# Values estimated by a neural network (not first-principles results)

crystal; symmetry; system; method; remark; result
monoclinic Fr2VSeS2 (100); Cc; -; ML-r²SCAN+rVV10; -; ionization energy 3.0 eV
SrZnAsF; P4/nmm; As on F's site; ML-DFT-HSE06; further charges may be stable; transition level above valence band (0/-1) 1.4 eV
RhAl2; Fm-3m; (110) surface; ML-DFT-r2SCAN; -; surface energy 1.5 J/m2
Sr5HfCr2O11; P1; -; ML-r²SCAN+U; -; hole mass 7 m_e